{"compound": "La2Cu6P5", "space_group": "I4/mmm", "method": "ML-HSE", "predicted band gap Eg [eV]": 0.0}
{"compound": "triclinic ScMg3W6Si8", "space_group": "P1, #1", "method": "ML-r²SCAN", "ħω_p [eV]": 1.9}
{"compound": "Zn2GeO4", "space_group": "R-3", "system": "(21-31) surface", "method": "ML-r²SCAN", "IP [eV]": 6.7}
{"compound": "cubic Ag2PdSn", "space_group": "F-43m, #216", "method": "ML-r2SCAN, quasi-harmonic to first order", "αV/3 at 300 K (r2SCAN) [×10⁻⁶ K⁻¹]": 21}
{"compound": "orthorhombic Sc2TeSe2", "space_group": "Immm, #71", "system": "Br incorporated on the Te sublattice (BrTe)", "method": "ML-DD-RSH-CAM", "remark": "further charges may be stable", "trap level Et − Ev (+/0) [eV]": 1.5}
{"compound": "LaVO4", "space_group": "I41/amd", "system": "O vacancy", "method": "ML-HSE", "remark": "further charges may be stable", "trap level Et − Ev (+/0) [eV]": 3.6}
{"compound": "a-Al2O3–Pt3Cd interface", "method": "ML-r²SCAN", "remark": "a learned potential made the glass", "ideal work of separation with unrelaxed surfaces [J/m²]": 1.1}
{"compound": "monoclinic LaInSeS2", "space_group": "P2/c, #13", "method": "ML-HSE", "predicted band gap Eg [eV]": 2.1}
{"compound": "Ag2Mg(CO3)2", "space_group": "R-3", "method": "ML-r²SCAN", "hole effective mass mh* [m_0]": 5}
{"compound": "triclinic ErSc15Si8", "space_group": "P1, #1", "method": "ML-GGA-PBEsol", "bulk modulus [GPa]": 83}
{"compound": "Ca3Rh3Zn", "space_group": "C2/m", "method": "ML-r²SCAN", "ħω_p [eV]": 2.7}
{"compound": "tetragonal hafnium(IV) silicate(101) slab", "space_group": "I41/a, #88", "system": "from the bulk band edges", "method": "ML-HSE", "IP [eV]": 7.8}
{"compound": "CdxMg1−xS (x = 0.625)/GaAs1−xPx (x = 0.875) heterojunction, strained to GaAs (001)", "method": "ML-HSE06 + spin-orbit coupling", "remark": "this method failed a lab check", "conduction band offset ΔEc (positive if lower in the first layer) [eV]": 0.3}
{"compound": "monolayer BiOCl on VSe2", "method": "ML-r2SCAN+rVV10 with HSE06 band edges", "remark": "this method failed a lab check", "electron injection barrier [eV]": 0.5}
{"compound": "tetragonal RaMnCu2O4", "space_group": "I4/mmm, #139", "method": "ML-r²SCAN", "me* [m_0]": 0.9}
{"compound": "lead(001) on a tungsten trioxide (001) (monoclinic tungsten trioxide structure) substrate", "method": "ML-r2SCAN+rVV10 with HSE06 band edges", "electron injection barrier [eV]": 0.3}